These calculated values have been blurred a little, so none is exact.

For the unrelaxed work of separation for the lead (111)–1L-Bi2Te3 interface, the approximate r²SCAN+rVV10 value is about 0.97 J/m².
Approximate r²SCAN predicts the segregation energy at the deepest site for gold containing dissolved antimony at 600 kelvin to be -0.67 eV.
In the case of Na migration by the interstitial mechanism in Ga2O3 (C2/m, β-phase, charge +1), the migration barrier (along [0 1 0]) from approximate r²SCAN is 0.01 eV.
For a N substitutional next to a Ge substitutional in elemental silicon, the lowest energy found relative to the nearest pair (charge +1, 4.52 Å apart) at the approximate r²SCAN level of theory is 0.02 eV.
The predicted shift of the electron barrier for the boron dopant replacing silicon at site 2 of atomic plane 3 (coordinated by 4 Si) at the interface between silicon and amorphous Ni0.50Si0.50, sample 1, using approximate HSE06 + SOC, is about 0.4 eV.
The approximate HSE functional places the binding energy (positive if they attract) (N_B(0) + O_N(+1) → N_B–O_N(+1)) for substitutional O on the N site next to a N antisite on the B site in h-boron nitride (P63/mmc) at about 0.86 eV.
The table lists the approximate HSE energy relative to the main interface site (in place of Ge, in the second atomic layer of Si0.75Ge0.25) for As_Ge or As_Si at the interface between Si and the Si0.75Ge0.25(001) substrate (1.66×10¹⁴/cm²) (remark: the alloy is an ordered stand-in) as about 0.03 eV.
The electron barrier from the lower sheet into the upper for the lanthanum oxychloride/In2Se3-tet vdW heterojunction, according to approximate r²SCAN+rVV10 with HSE06 band edges, is 2.16 eV.
The approximate r²SCAN result for the upper bound on the migration barrier (in all three dimensions) of Mg_i migration in aluminium nitride (q = +2) is 2.11 eV.
The transition level above valence band (-1/-2) that approximate r²SCAN assigns to C on S's site in 2H-WS2 (P63/mmc) is about 1.13 eV.
Turning to the indium arsenide–indium phosphide heterointerface, strained to InP (001), the approximate HSE06 + SOC hole barrier from the first layer into the second amounts to about 0.5 eV.
Within the approximate r²SCAN with HSE06 band edges approximation, the hole barrier for silicon (111) covered by rhodium silicide, with Sb segregated at the interface (remark: this method failed its lab check) takes the value 0.90 eV.
According to approximate r²SCAN (VASP, relaxed), the shift of the electron barrier for B for Si in the film (site 10, with 6 Ti and 1 Si as neighbours) at a contact of amorphous Ti0.50Si0.50 on Si, sample 17 equals 0.12 eV.
